Predictions of a model fitted to DFT for known or invented materials (not simulated directly).

monoclinic Ti₂FeO₅ (101̄) (C2/c, No. 15) was studied in ML-r2SCAN, where its E_vac − E_VBM equals 4.59 eV.

The (100) surface of AlN (Fm-3m) was studied in ML-r2SCAN+rVV10, where its E_vac − E_VBM equals 4.87 eV.

tetragonal MgZn₄O₅ (110) (I4̄, No. 82) was studied in ML-r2SCAN, where its E_vac − E_VBM equals 6.03 eV.

Within ML-r2SCAN, monoclinic Y₂Mo₃O₁₂ (100) (C2/c, No. 15) is found to have an E_vac − E_VBM of 8.15 eV.

Within ML-r2SCAN, monoclinic Hg₂ZnS₃ (001) (Pc, No. 7) is found to have an E_vac − E_VBM of 5.90 eV.

Within ML-r2SCAN+U+rVV10, orthorhombic SnO(NO₃)₂ (110) (I2₁2₁2₁, No. 24) is found to have an E_vac − E_VBM of 8.45 eV.

orthorhombic RbCuCdS₂ (001) (Cmme, No. 67) was studied in ML-r2SCAN+rVV10, where its E_vac − E_VBM equals 3.10 eV.

The (102) surface of Sr4O3S (I-42m) was studied in ML-r2SCAN, where its E_vac − E_VBM equals 3.45 eV.